Surrogate-model predictions for known or invented materials:

When HfNb2Ga in Cmcm is calculated with ML-DFT-r2SCAN, the formation energy is -0.3 eV/atom.
When CaZrO₃(010) covered by SrSe(100) is calculated with ML-r²SCAN+rVV10 with HSE06 band edges, the valence offset (film less substrate) is 2.3 eV.
We ran ML-r²SCAN with hybrid band edges on the a-P₂O₃/single-layer WSe₂ heterojunction (remark: a learned potential made the glass; this method failed a lab check) and found that its electron barrier is 2.1 eV.
We ran ML-DFT-r2SCAN on tetragonal CuZnRhF₆ in P4₂nm (remark: without LO-TO splitting) and found that its highest zone-center phonon frequency is 502 cm-1.
We ran ML-r²SCAN+rVV10 on Fm-3m BaSe(100) on 4H SiC(10-10) (remark: this method failed a lab check) and found that its work of separation is 1.1 J/m².
We ran ML-DFT-r2SCAN on a TaNi gate electrode on a-Al₂O₃ (remark: a learned potential made the glass; this method failed a lab check) and found that its effective work function is 4.0 eV.
When rhombohedral Ca₂YInO in R3̄m is calculated with ML-DFT-r2SCAN, the bulk modulus is 63 GPa.
We ran ML-r²SCAN+rVV10 on 36.1La₂O₃–35.4ZrO₂–28.6GeO₂ glass (mol%) (remark: a learned potential made the glass) and found that its Young's modulus is 90 GPa.
We ran ML-r²SCAN+rVV10 with HSE06 band edges on P63/mmc BN(0001) on C2/m As2Te3(001) and found that its valence offset (film less substrate) is -1.9 eV.
We ran ML-DFT-r2SCAN on trigonal LiScMn₂Sn₂ in P3̄m1 and found that its bulk modulus is 61 GPa.
We ran ML-HSE06+D3 on orthorhombic BaMnP₂S₈ in Pbcn and found that its estimated band gap is 1.5 eV.
We ran ML-DFT-r2SCAN on a Mo₃Mg gate electrode on a-HfO₂ (remark: a learned potential made the glass) and found that its unrelaxed work of separation is 2.3 J/m².